These calculated values have been blurred a little, so none is exact.

Question: For the AlAs/GaAs(001) heterojunction with an interfacial N_As defect (areal density 0.78 × 10¹⁴ cm⁻²), what is the shift in band alignment of AlAs with respect to GaAs in approximate DFT (r2SCAN)? Answer: 0.01 eV.
Within approximate hybrid DFT (HSE06), the shift in band alignment of In0.5Al0.5P with respect to In0.5Ga0.5P for the In0.5Al0.5P/In0.5Ga0.5P(001) heterojunction with an interfacial As_P defect (areal density 1.55 × 10¹⁴ cm⁻²) comes to 0.01 eV.
For the In0.5Al0.5As/In0.5Ga0.5As(001) heterojunction with an interfacial N_As defect (areal density 0.72 × 10¹⁴ cm⁻²), the shift in band alignment of In0.5Al0.5As with respect to In0.5Ga0.5As at the approximate DFT (r2SCAN) level of theory is about 0.0 eV.
In this work, the shift in band alignment of Al0.25Ga0.75N with respect to GaN for the Al0.25Ga0.75N/GaN(0001) heterojunction with an interfacial Te_N defect (areal density 2.85 × 10¹⁴ cm⁻²) at the approximate DFT (r2SCAN) level is 0.14 eV.
According to approximate hybrid DFT (HSE06), the shift in band alignment of Al0.5Ga0.5As with respect to GaAs for interfacial Fe occupying Al or Ga lattice sites in the Al0.5Ga0.5As/GaAs(001) heterostructure (areal density 1.56 × 10¹⁴ cm⁻²) equals 0.02 eV.
Method: approximate hybrid DFT (HSE06); property: shift in band alignment of In0.5Ga0.5As with respect to InP; structure: Bi in place of As or P at the interface of In0.5Ga0.5As on InP(001) (1.43×10¹⁴ per cm²); value: about 0.0 eV.
For the change in the band offsets of Si0.5Ge0.5 relative to Si of interstitial O at the Si0.5Ge0.5/Si(001) interface (areal density 0.84 × 10¹⁴ cm⁻²) (remark: the alloy is an ordered stand-in), approximate DFT (r2SCAN) yields 0.00 eV.
The table lists the approximate hybrid DFT (HSE06) shift in band alignment of In0.25Ga0.75N with respect to GaN for interfacial Al occupying Ga or In lattice sites in the In0.25Ga0.75N/GaN(0001) heterostructure (areal density 2.85 × 10¹⁴ cm⁻²) as 0.03 eV.
As for carbon occupying the germanium site at the interface of GaAs grown on (001)-oriented germanium (areal density 1.55 × 10¹⁴ cm⁻²), the change in the band offsets of GaAs relative to Ge with approximate DFT (r2SCAN) comes out at about 0.1 eV.
At the approximate DFT (r2SCAN) level, the change in the band offsets of GaP relative to Si for tin occupying the silicon site at the interface of GaP grown on (001)-oriented silicon (areal density 0.84 × 10¹⁴ cm⁻²) is about 0.02 eV.
When B replacing Al, Ga or In at the interface of In0.5Al0.5P grown on (001) In0.5Ga0.5P (areal density 1.55 × 10¹⁴ cm⁻²) is treated with approximate hybrid DFT (HSE06), the shift in band alignment of In0.5Al0.5P with respect to In0.5Ga0.5P is about 0.0 eV.
